Estimates for ideal, clean interfaces

ML-r²SCAN+rVV10 predicts that Cu2ZnSiTe4(103) (I-42m) with a Cu2SnTe3(010) (Imm2) overlayer (remark: this method failed a lab check: work of separation) has a work of separation per unit area of 0.33 J/m². ML-r²SCAN+rVV10 gives GeO2(01-11) (P3121) with a Ca3BiN(110) (Pm-3m) overlayer a work of separation per unit area of 2.43 J/m². ML-r²SCAN+rVV10 predicts that a Ca(111) coating on NiSi(210) (MnP type) (remark: this method has passed no lab check, and failed one on pairs that react) has an interface separation energy of 2.6 J/m². ML-r²SCAN+rVV10 predicts that BeSe(110) (F-43m) with a Nb3Te4(10-10) (P63/m) overlayer (remark: this method failed a lab check: work of separation) has a work of separation per unit area of 1.01 J/m². ML-r²SCAN+rVV10 gives W(110) (Im-3m) with an YSi(111) (Cmcm) overlayer a work of separation per unit area of 3.5 J/m². ML-r²SCAN+rVV10 predicts that a RuAl(110) coating on Nb2C(01−12) (anti-CdI2 type) (remark: this method has passed no lab check, and failed one on pairs that react) has an interface separation energy of 3.77 J/m². ML-r²SCAN+rVV10 predicts that Y(0001) on Ta3N5(110) (pseudobrookite structure) (remark: this method failed its lab check) has an interface separation energy of 2.65 J/m². ML-r²SCAN+rVV10 gives BaAgP(10-12) (P63/mmc) with an In(101) (I4/mmm) overlayer (remark: this method failed a lab check: work of separation) a work of separation per unit area of 1.03 J/m². ML-r²SCAN+rVV10 gives a Pt3Sn(111) coating on TaN-terminated TaN(0001) (ε-TaN structure) (remark: this method has passed no lab check, and failed one on pairs that react) an interface separation energy of 2.31 J/m². ML-r²SCAN+rVV10 predicts that CaSnO3(10-14) (R-3) with an AlInP2(100) (P-4m2) [zincblende (110)] overlayer has a work of separation per unit area of 1.94 J/m². ML-r²SCAN+rVV10 gives NdSe2(100) (P21/c) with a TiN(100) (Fm-3m) overlayer (remark: this method failed a lab check: work of separation) a work of separation per unit area of 0.99 J/m². ML-r²SCAN+rVV10 gives Bi2OS2(001) (P4/nmm) with a Ba2TiO4(001) (P21/c) overlayer a work of separation per unit area of 0.56 J/m². ML-r²SCAN+rVV10 predicts that R-3m Bi(0001) on Fd-3m C(111) (remark: this method failed a lab check: work of separation) has a work of separation per unit area of 1.84 J/m². ML-r²SCAN+rVV10 predicts that YB6(110) (Pm-3m) with an YbHg(110) (Pm-3m) overlayer has a work of separation per unit area of 2.55 J/m². ML-r²SCAN+rVV10 predicts that BaNiO3(10-10) (P63/mmc) with a Sr3P2O8(0001) (R-3m) overlayer has a work of separation per unit area of 0.96 J/m². ML-r²SCAN+rVV10 predicts that SrSb2O6(11-20) (P-31m) with a Li2S(111) (Fm-3m) overlayer has a work of separation per unit area of 0.7 J/m². ML-r²SCAN+rVV10 predicts that Mo(110) (Im-3m) with a Ta2N(0001) (P-31m) overlayer has a work of separation per unit area of 6.26 J/m². ML-r²SCAN+rVV10 predicts that Er(0001) (P63/mmc) with a Pd13Te3(111) (Fd-3m) overlayer has a work of separation per unit area of 4.34 J/m². ML-r²SCAN+rVV10 predicts that a Re(0001) coating on ReO3(110) (rhenium trioxide type) (remark: this method has passed no lab check, and failed one on pairs that react) has an interface separation energy of 1.56 J/m². ML-r²SCAN+rVV10 predicts that Sr2Nb5O9(001) (P4/mmm) with a TaB(010) (Cmcm) overlayer has a work of separation per unit area of 2.53 J/m². ML-r²SCAN+rVV10 gives Ir3Si4(100) (Pnma) with an YSi2(10-11) (P6/mmm) overlayer a work of separation per unit area of 2.28 J/m². ML-r²SCAN+rVV10 predicts that Pnnm CrB4(101) on P4/mmm MnPt(001) has a work of separation per unit area of 3.86 J/m². ML-r²SCAN+rVV10 predicts that an Al(001) coating on Nb2O5(110) (B-type pentoxide type) (remark: this method failed a lab check: a work of adhesion's change between two substrates) has an interface separation energy of 1.26 J/m². ML-r²SCAN+rVV10 gives YNiSb(110) (F-43m) with a WS2(0001) (P63/mmc) overlayer a work of separation per unit area of 0.68 J/m². ML-r²SCAN+rVV10 gives P6/mmm YGa2(10-11) on P-3m1 Sc2C(01-11) a work of separation per unit area of 2 J/m². ML-r²SCAN+rVV10 gives Pm-3m Pd3Sn(111) on R-3c InF3(0001) (remark: this method failed a lab check: work of separation) a work of separation per unit area of 0.75 J/m². ML-r²SCAN+rVV10 predicts that RuAs2(001) (Pnnm) with a Mo(100) (Im-3m) overlayer (remark: this method failed a lab check: work of separation) has a work of separation per unit area of 3.78 J/m². ML-r²SCAN+rVV10 gives VB(010) (Cmcm) with a Mg(0001) (P63/mmc) overlayer a work of separation per unit area of 2.73 J/m². ML-r²SCAN+rVV10 gives GeO2(100) (P42/mnm) with a Co2FeGa(100) (Fm-3m) overlayer (remark: this method failed a lab check: work of separation) a work of separation per unit area of 1.52 J/m². ML-r²SCAN+rVV10 predicts that P63/mmc Mg(0001) on Pm-3m ScRh3(100) has a work of separation per unit area of 3.65 J/m². ML-r²SCAN+rVV10 predicts that CuAl2(101) (I4/mcm) with an Au(100) (Fm-3m) overlayer has a work of separation per unit area of 2.91 J/m². ML-r²SCAN+rVV10 predicts that La2O2Se(0001) (P-3m1) with a Th2N2Te(101) (I4/mmm) overlayer has a work of separation per unit area of 0.92 J/m².